# Machine-learning estimates for known or invented materials (not first-principles results)

Crystal & Symmetry & System & Functional & Remark & Result \\
\hline
Y$_{5}$Sc$_{5}$Al$_{4}$Ni$_{2}$Pd$_{4}$ & F222, #22 & - & ML-PBEsol & - & phonon-limited resistivity at 300 K 146 μΩ cm \\
amorphous Si53Co39Ta8 oxide & - & - & ML-r2SCAN+rVV10 & a learned potential made the glass & density 3.58 g/cm³ \\
Sc$_{2}$RhAl$_{3}$ & P6$_{3}$/mmc, #194 & - & ML-r2SCAN & - & plasma frequency 2.61 eV \\
GaAs/In$_{0.3125}$Al$_{0.3125}$Ga$_{0.375}$P heterojunction on GaAs$_{0.875}$P$_{0.125}$(001) & - & - & ML-HSE06+SOC & this method failed a lab check & electron barrier from the first layer into the second 0.13 eV \\
FeWZrP glass (atomic ratio Fe:W:Zr:P = 55:15:10:20) & - & - & ML-r2SCAN & a learned potential made the glass & density 9.08 g/cm³ \\
La$_{2}$(O$_{2}$)H$_{2}$ & P6$_{3}$/mmc, #194 & - & ML-HSE06 & - & predicted band gap 4.08 eV \\
CaCuF$_{4}$ & I4/mcm, #140 & (110)-oriented surface, from the bulk band edges & ML-r2SCAN & - & ionization energy 7.34 eV \\
Ba$_{x}$Sr$_{1-x}$TiO$_{3}$ (x = 0.5)/LaScO$_{3}$ heterojunction on Ba$_{0.5}$Pb$_{0.5}$TiO$_{3}$(001) & - & - & an ML model of a dielectric-dependent hybrid+SOC & this method failed a lab check & electron barrier from the first layer into the second 2.70 eV \\
Co$_{2}$RhPd$_{2}$ & I4/mmm, #139 & (100)-oriented surface & ML-r2SCAN & - & surface energy 1.99 J/m² \\
SnRu$_{7}$O$_{16}$ & Cmmm, #65 & - & ML-r2SCAN & - & shear modulus 103 GPa \\
WMo$_{2}$Ni$_{3}$Mg$_{3}$ & Pmmm, #47 & neutral Ni-site vacancy (V$_{Ni}$), Ni-rich & ML-r2SCAN & - & formation energy 1.74 eV \\
amorphous GaSiTeSe (atomic ratio Ga:Si:Te:Se = 18:8:10:64) & - & - & ML-HSE06 & a learned potential made the glass & predicted gap without tail states 1.88 eV \\